Sr6MgZn7GaAg12 (space group P1), (100) surface / ML-r²SCAN / surface energy σ: 0.75 J/m2
LuMgTiH7 (space group P3m1), (11-20) surface / ML-r2SCAN+rVV10 / surface energy σ: 1.12 J/m2